NdInSb2 (I-42d) | ML-r²SCAN | ΔH_f -0.7 eV/atom
SnTiZr3Ta3O16 (P1) | ML-r²SCAN | ΔH_f -3.1 eV/atom
BiScSe3 (Pnma) | ML-GGA-PBEsol | ΔH_f -1.0 eV/atom
NaCaLaH6 (P3) | ML-r²SCANh | ΔH_f -0.6 eV/atom
Tl2B2Se7 (C2/c) | ML-r²SCAN+rVV10 | ΔH_f -0.3 eV/atom
Gd3Co2Ge7 (Cmmm) | ML-r²SCAN | ΔH_f -0.6 eV/atom
Co2NiGe7 (I4/mmm) | ML-r²SCAN | ΔH_f 0.0 eV/atom
W3Al5B (Cmcm) | ML-r²SCAN | ΔH_f -0.1 eV/atom